Learned estimates of DFT results for real and hypothetical materials (not calculations):

Compound, Space group, Functional, Valence band DOS mass [mₑ]
CdO3Rb4, Cc, ML-r2SCAN, 14.0
BaSc2Si2S8, Cc, ML-r2SCAN, 5.3
Lu2Co(SO4)2(TeO3)2, P-1, ML-r2SCAN+U, 7.8
Fr2ZrB4O9, C2, ML-r2SCAN, 9.0
Nb3O13Sb3, Cm, ML-r2SCAN, 4.4
Br6CeCo, Fm-3m, ML-r2SCAN+U, 7.3
AgBr3CsTl, P2_1/m, ML-r2SCAN+rVV10, 4.7
Lu8O20Sn3Ti, P-1, ML-r2SCAN, 6.3